Learned estimates of DFT results for real and hypothetical materials.

crystal & symmetry & system & functional & remark & result \\
\hline
K(110) on top of MgO(001) & - & - & ML-r2SCAN+rVV10 & this method failed a lab check & separation work 0.19 J/m2 \\
amorphous SiO2/HfO2 with a mixed-oxide dipole layer (75% Ca, 25% Na) & - & - & ML-r2SCAN & a learned potential made the glass; this method failed a lab check; the HfO2 is largely crystalline & ΔV_T -1.096 V \\
Sn6Pd2B8I & C2/m & (100) surface & ML-r2SCAN & - & work function φ 4.84 eV \\
VIn & Pm-3m & - & ML-r2SCAN, quasi-harmonic to first order & - & mean linear thermal expansion coefficient at 300 K from r2SCAN 14.2 ×10⁻⁶ K⁻¹ \\